# Estimates from a network trained on simulations

AuVCrGa (F-43m) | ML-r²SCAN, quasi-harmonic to first order | direction-averaged linear expansion coefficient αL(300 K) computed with the r2SCAN functional: 15.1 ×10⁻⁶ K⁻¹